Values estimated by a neural network for possibly hypothetical materials:

At the ML-r²SCAN+rVV10 shifted to the HSE06 gap level, Li2 Mn1 Sn1 Te4 [I-42m, no. 121] shows a direct absorption coefficient at 589 nm of 6.1 per μm.